Surrogate-model predictions

{"formula": "hexagonal CSi", "sg": "P63mc", "case": "diffusion of the Ta(C)-V(C) complex, 4H, +1 charge state", "xc": "surrogate r²SCAN", "migration barrier [eV]": 5.31}